Surrogate-model predictions

formula, method, remark, interfacial work of separation [J/m²]
bcc Na(110)/rhombohedral CuRhO₂(10-14) stack, ML-estimated r2SCAN+rVV10, this method failed a lab check: work of separation, 2.78